None of the values below was calculated or measured; each is a machine-learned estimate of what the named method would yield. Some random noise has been added.

In the ML-predicted HSE06 description of substitutional vanadium on the Ge site and a single Mn atom replacing Si side by side in SiGe, ordered as zinc blende (the real alloy is random) (remark: all defects neutral), the pairwise binding energy is about 3.20 eV.
In ML-predicted HSE06, the neutral binding energy (referenced to the two isolated neutral defects, positive if pairing is favoured) associated with the nearest-neighbour configuration of O at an interstitial site and Mg on the Si sublattice in Si (Fd-3m) is 1.3 eV.
As for F on the Ge sublattice paired with Cu substituting for Ge at nearest-neighbour distance in SiGe (F-43m), the neutral binding energy (referenced to the two isolated neutral defects, positive if pairing is favoured) with ML-predicted HSE06 comes out at 1.1 eV.
System: the nearest-neighbour pair of the Mg_Si substitutional defect and one Sc atom in place of a host Si atom in silicon; functional: ML-predicted HSE06; pairing energy (isolated neutral defects minus neutral pair, positive if bound): 2.5 eV.
The ML-predicted HSE06 data give the pair binding energy for the 1NN complex of the Cr_Si substitutional defect with Cu at a site normally held by Si in SiGe (F-43m) (remark: all defects neutral) as 0.52 eV.
Density functional theory with ML-predicted HSE06 puts the binding energy (cost of moving the two defects far apart, all species neutral) for an interstitial Pd atom as a nearest neighbour of Cr on the Si sublattice in SiGe (F-43m) at 1.64 eV.
In ML-predicted HSE06, the interstitial trapping energy (energy before capture minus energy after, neutral charge states throughout) associated with a vacancy decorated with four Ga on adjacent substitutional sites in germanium after capturing one Au atom in an interstitial position is about 4.2 eV.
Evaluating the total complex binding energy (summed formation energies of the neutral constituents minus that of the neutral cluster) for the vacancy-dopant cluster Te2B2V in silicon with ML-predicted HSE06 gives 7.13 eV.
In this work, the neutral-pair binding energy for one Ga atom in place of a host Si atom adjacent to Al occupying one Si site in Si at the ML-predicted HSE06 level is 0.0 eV.
Modelling interstitial vanadium with interstitial Mo as its nearest neighbour in Si (remark: all defects neutral) with ML-predicted HSE06, one finds that the pair binding energy is 0.5 eV.
Result for the Pt interstitial directly beside a single Pt atom replacing Si in SiGe (remark: all defects neutral), ML-predicted HSE06 level, pairwise binding energy: 1.5 eV.
Entry for Si (Fd-3m) containing Zn at an interstitial site and substitutional Mn on the Si site as nearest neighbours: ML-predicted HSE06 binding energy (separated minus paired, all defects neutral) = 2.1 eV.
Going by ML-predicted HSE06, the neutral-interstitial binding energy for a single Ru interstitial bound to the SV cluster in Ge should be about 3.4 eV.
At the ML-predicted HSE06 level, the capture energy (drop in energy on adding one neutral interstitial to the neutral cluster) for the defect in germanium made by adding an interstitial Co atom to a vacancy with one Sb on neighbouring lattice sites is 3.24 eV.
The total binding energy (fully separated minus clustered, neutral charge states throughout) that ML-predicted HSE06 assigns to a vacancy with one Be and two Bi on neighbouring lattice sites in Ge (Fd-3m) is 4.1 eV.
The table lists the ML-predicted HSE06 binding energy for the Cu-on-Ge substitution and one Ni atom in an interstitial position on neighbouring sites in germanium (remark: all defects neutral) as 1.1 eV.
